Values estimated by a neural network for known or invented materials (not simulated directly).

At the ML-HSE06 level, monoclinic B$_2$SiO$_5$ (C2/c) shows an electronic permittivity of 2.38.

According to ML-r²SCAN, orthorhombic ZnBe$_2$O$_3$ (Cmc2$_1$) has an electronic permittivity by r2SCAN of 3.34.

At the ML-r²SCAN level, monoclinic Cd$_7$(CN$_2$)$_3$F$_8$ (C2/m) shows an electronic permittivity by r2SCAN of 3.28.

At the ML-HSE06 level, La2Ti4O11 (P23) shows an electronic permittivity of 5.00.

At the ML-r²SCAN level, Ba3Bi2O8 (R-3m) shows an electronic permittivity by r2SCAN of 3.96.

At the ML-r²SCAN level, hexagonal FeVO$_2$ (P6$_3$/mmc) shows an electronic permittivity by r2SCAN of 10.1.

At the ML-HSE06 level, tetragonal B$_2$AsSb (I-42d) shows an electronic permittivity of 10.2.

According to ML-r²SCAN, ThCdAsN (R-3m) has an electronic permittivity of 10.7.

At the ML-r²SCAN level, monoclinic strontium metaniobate shows an electronic permittivity of 4.74.

At the ML-r2SCAN and r2SCAN+rVV10 level, UB2O6 (C2/c) shows an electronic permittivity of 3.21.

According to ML-r²SCAN, orthorhombic La$_2$PtO$_4$ (Cmce) has an electronic permittivity by r2SCAN of 6.29.

At the ML-r2SCAN+U and HSE06 level, rhombohedral Ga$_3$Co$_2$Bi$_3$F$_{24}$ (R3m) shows an electronic permittivity of 2.52.

According to ML-r2SCAN and r2SCAN+rVV10, hexagonal ordered SiSe$_{0.5}$S$_{1.5}$ (P-6) has an electronic permittivity of 4.23.

At the ML-r²SCAN level, monoclinic NaTi$_2$N$_3$ (C2) shows an electronic permittivity of 8.3.

At the ML-r²SCAN level, cubic LaMg$_3$Al$_2$N$_5$ (P2$_1$3) shows an electronic permittivity of 5.58.

According to ML-HSE06, monoclinic antimony telluride (C2/m) has an electronic permittivity of 25.2.